# Approximate values from a learned model for materials that may not exist (not simulated directly)

ML-r2SCAN run on Li9Al2InN6 (Pnn2), interchange of one Al atom and one Li atom, charge: 0 finished: energy to exchange two nearby atoms = 1.34 eV
ML-HSE06 + spin-orbit coupling run on ZnCdS (Zn content 12.5%)–InAsP (P content 37.5%) heterointerface, (001) orientation, at the in-plane lattice constant of InAs (remark: this method failed a lab check) finished: hole barrier from the first layer into the second = -1.00 eV
ML-r²SCAN+rVV10 run on CrB-type niobium monoboride (111)–strontium(111) interface (remark: this method failed a lab check) finished: work of separation = 1.95 J/m²
ML-r²SCAN+rVV10 run on amorphous Ge53As5La42 (remark: a learned potential made the glass) finished: Young's modulus = 55 GPa
ML-r2SCAN run on Pd alloyed with Rh (T = 600 K) finished: free energy of segregation to grain boundaries = -0.11 eV
ML-r2SCAN run on Li in Mo at 850 K finished: free energy of segregation to grain boundaries = -0.56 eV
ML-DD-RSH-CAM run on YZnAsO (P4/nmm), lithium incorporated on the zinc sublattice (LiZn) (remark: further charges may be stable) finished: transition level above valence band (0/-1) = 0.00 eV
ML-r2SCAN run on Sc2Hf2C3N (R-3m) finished: estimated band gap = 0.00 eV
ML-r2SCAN run on RbBa2HfTaO7 (P4/mmm) finished: hole mass = 2.34 m_e
ML-r2SCAN run on Cu7Au (I4/mmm) finished: estimated band gap = 0.00 eV
ML-HSE06 on a learned potential's paths run on Y2Ge3N4 (P21), yttrium vacancy hopping, ion charge: 1, path: the easiest finished: migration barrier = 2.11 eV
ML-r2SCAN run on Ag3SbS4 (Pmn21) finished: electronic permittivity = 7.82
ML-GW (G₀W₀@r²SCAN) run on AgGaTe2 (I-42d) finished: estimated band gap = 1.25 eV
ML-r2SCAN run on Ni2Al (I4/mmm), (103) surface finished: work function = 4.87 eV
ML-r²SCAN with HSE06's shift run on amorphous Se-Te-P (12 at.% Te and 8 at.% P, balance Se) (remark: a learned potential made the glass; this method failed a lab check) finished: estimated Tauc gap = 1.23 eV
ML-r2SCAN run on TaSb3 (1 0 0) surface (I4/mmm) finished: surface energy = 0.58 J/m²